Estimated by a model fitted to DFT

formula; theory; remark; W_sep [J/m^2]
TbZn (110) [Pm-3m] deposited on Fe3Al2Si4 (021) [Cmcm]; ML-estimated r²SCAN+rVV10; -; 2.9
P6/mmm ScB2(0001) on Cmcm LaRh(001); ML-estimated r²SCAN+rVV10; -; 4.2
NaHoS2 (10-14) [R-3m] deposited on CaTiO3 (010) [Pnma]; ML-estimated r²SCAN+rVV10; -; 1.6
Be (0001) [P6_3/mmc] deposited on CoCr2O4 (110) [Fd-3m]; ML-estimated r²SCAN+rVV10; this method failed a lab check: work of separation; 1.9
Ta5N6 (0001) [P6_3/mcm] deposited on Ru4Si3 (010) [Pnma]; ML-estimated r²SCAN+rVV10; -; 3.2
Ti2GaC (0001) [P6_3/mmc] deposited on Co2Al9 (101) [P2_1/c]; ML-estimated r²SCAN+rVV10; -; 4.1
Au (001) on a Mo2N (001) (anti-anatase type) substrate; ML-estimated r²SCAN+rVV10; this method has passed no lab check, and failed one on pairs that react; 2.7
Cu (100) [Fm-3m] deposited on Bi12SiO20 (100) [I23]; ML-estimated r²SCAN+rVV10; this method failed a lab check: work of separation; 1.2
CoSi (110) [P2_13] deposited on KF (100) [Fm-3m]; ML-estimated r²SCAN+rVV10; this method failed a lab check: work of separation; 0.5
Fm-3m Rb2Te(110) on I4/m Ba2CaWO6(112); ML-estimated r²SCAN+rVV10; -; 1.1
Pna21 ZnSiN2(010) on P63mc CdSe(10-10); ML-estimated r²SCAN+rVV10; -; 0.7
Mo (110) on a BaO (110) (rock salt type) substrate; ML-estimated r²SCAN+rVV10; this method failed a lab check: a work of adhesion's change between two substrates; 1.5
Ru5Si3 (010) [Pbam] deposited on TiIr3 (100) [Pm-3m]; ML-estimated r²SCAN+rVV10; -; 5
P63mc MoN(10-11) on I4/mcm Pt3Ge(112); ML-estimated r²SCAN+rVV10; -; 3.2
ScVO4 (101) [I4_1/amd] deposited on LaVO4 (010) [P2_1/c]; ML-estimated r²SCAN+rVV10; -; 1.1
Tl(0001) on Sc2Si2O7(110) (thortveitite structure); ML-estimated r²SCAN+rVV10; this method failed a lab check: a work of adhesion's change between two substrates; 0.4